Values estimated by a neural network for materials that may not exist (not simulated directly):

Ti2NiZnO6 (R3) was studied in ML-r²SCAN+U, where its electron effective mass equals 6 electron masses.

Within ML-r²SCAN+rVV10, Sr2Mn5Sn5Se6O6 (C2/m) is found to have an electron effective mass of 0.8 electron masses.

Within ML-r²SCAN+U, Pd2CuO3 (Cccm) is found to have an electron effective mass of 2.2 electron masses.

Within ML-r²SCAN+rVV10, Mn3Cu2Te4 (I-42m) is found to have an electron effective mass of 1.7 electron masses.

Within ML-r²SCAN+rVV10, TlSrSI (R3m) is found to have an electron effective mass of 0.8 electron masses.

Within ML-r2SCAN, LaMgLiTeO6 (F-43m) is found to have an electron effective mass of 0.5 electron masses.

Within ML-r²SCAN, without spin-orbit coupling, over all directions, MgTeO4 (P21/c) is found to have an electron effective mass of 0.4 electron masses.

Co2ZrTh4Sm2S15 (C2/c) was studied in ML-r2SCAN, where its electron effective mass equals 4 electron masses.

PbMn3Mg6Ba3Se13 (Cmcm) was studied in ML-r²SCAN+rVV10, where its electron effective mass equals 1.6 electron masses.

Ba3P4O13 (C2/c) was studied in ML-r2SCAN, where its electron effective mass equals 0.5 electron masses.

Within ML-r2SCAN, Bi12BaO19 (P63mc) is found to have an electron effective mass of 1.0 electron masses.

Within ML-r²SCAN+rVV10, muriate of potash (I4mm) is found to have an electron effective mass of 0.5 electron masses.

Within ML-r²SCAN+U, Fe4Sb2Te2Cl2O13 (P21/c) is found to have an electron effective mass of 6 electron masses.

Within ML-r²SCAN+U, CaSSiO5 (P21/c) is found to have an electron effective mass of 2.1 electron masses.

Bi2InLiK2 (C2/c) was studied in ML-HSE06 with spin-orbit coupling where it matters, over all directions, where its electron effective mass equals 0.10 electron masses.

Within ML-r2SCAN, KMn(CN)3 (R-3) is found to have an electron effective mass of 1.7 electron masses.

Within ML-r²SCAN+U, MnF5 (Pbcm) is found to have an electron effective mass of 6 electron masses.

Within ML-r²SCAN+U+rVV10, RbMgBr3 (R-3m) is found to have an electron effective mass of 0.3 electron masses.

Rh4CdCu2S8 (R-3m) was studied in ML-r2SCAN, where its electron effective mass equals 0.5 electron masses.

CeCa2O5 (C2/c) was studied in ML-r2SCAN, where its electron effective mass equals 48 electron masses.

Within ML-r²SCAN+rVV10, CuGd2CsSeS3 (Cmcm) is found to have an electron effective mass of 0.7 electron masses.

Within ML-r²SCAN+rVV10, C26H31NO4 (P1) is found to have an electron effective mass of 10 electron masses.

BiTa8Sr3KO25 (R-3c) was studied in ML-r2SCAN, where its electron effective mass equals 1.2 electron masses.

Rb3Pu3Cr2Cl22 (P-31c) was studied in ML-r²SCAN+U+rVV10, where its electron effective mass equals 29 electron masses.

Within ML-r²SCAN+U+rVV10, FeAgIBr3 (P1) is found to have an electron effective mass of 19 electron masses.

PaK6Fr5Br4O6 (R-3c) was studied in ML-r²SCAN+rVV10, where its electron effective mass equals 0.4 electron masses.

Within ML-r2SCAN, ZnLu2O4 (Fd-3m) is found to have an electron effective mass of 0.4 electron masses.

Li5GeAs3 (P21/c) was studied in ML-r2SCAN, where its electron effective mass equals 0.7 electron masses.

RbCu2AuS2 (C2/m) was studied in ML-r²SCAN+rVV10, where its electron effective mass equals 0.4 electron masses.

Within ML-r2SCAN, SnY2CaO6 (P-6c2) is found to have an electron effective mass of 0.5 electron masses.

Within ML-r2SCAN, Li2B12H12 (P21/c) is found to have an electron effective mass of 0.8 electron masses.

Within ML-r²SCAN+rVV10, GdTl3Br6 (C2) is found to have an electron effective mass of 10 electron masses.